{"formula": "a-Ge-O-N (N/(N+O) = 0.83)", "xc": "ML-r2SCAN+rVV10", "remark": "a learned potential made the glass", "density [g/cm³]": 4.76}
{"formula": "triclinic F8H2KTc", "sg": "P-1", "xc": "ML-r²SCAN", "mean electron effective mass [electron masses]": 23.0}
{"formula": "(001)-oriented triclinic Be4Mo3O14Zn surface", "sg": "P1", "case": "from the bulk band edges", "xc": "ML-HSE", "ionization potential [eV]": 9.20}
{"formula": "orthorhombic AsGa4Li3Se7", "sg": "Ibam", "xc": "ML-TASK", "estimated band gap [eV]": 1.92}
{"formula": "CaCr2O4", "sg": "Pnma", "case": "O vacancy, in the growth that favours it most", "xc": "ML-r2SCAN with HSE06 band edges", "remark": "further charges may be stable", "formation energy with Fermi level in mid gap [eV]": 1.78}
{"formula": "NiRh6Zn", "sg": "P321", "xc": "ML-r²SCAN", "formation energy [eV per atom]": -0.06}
{"formula": "KGaTe2", "sg": "Fdd2", "case": "(010) surface", "xc": "ML-r2SCAN+rVV10", "ionization potential [eV]": 4.65}
{"formula": "Fm-3m ScSe(100) on Fm-3m LaS(100)", "xc": "ML-r2SCAN+rVV10", "remark": "this method failed a lab check", "work of separation [J/m²]": 0.86}